Machine-learning estimates, not calculations

* orthorhombic Si2N2O, single Cl interstitial adjacent to the Ca-on-Si substitution: ML-HSE06 (remark: shallow levels aren't counted) ε(0/-1) referenced to the valence band edge 1.56 eV
* alpha-quartz SiO2 (P3221), one Cu atom in an interstitial position paired with the F-on-O substitution at nearest-neighbour distance: ML-estimated HSE06 (remark: shallow levels aren't counted) location of ε(0/-2) above the valence band edge 7.12 eV
* rutile SnO2 (P42/mnm), P occupying one O site and a single Si atom replacing Sn on neighbouring sites: estimated HSE06 (remark: shallow levels aren't counted) energy of the +1/0 transition above the valence band top 2.29 eV
* bulk 2H-MoS2, N on S's site next to a vacancy of Mo: ML-predicted HSE06 (remark: shallow levels aren't counted) E(-1/-2) − E_VBM 0.9 eV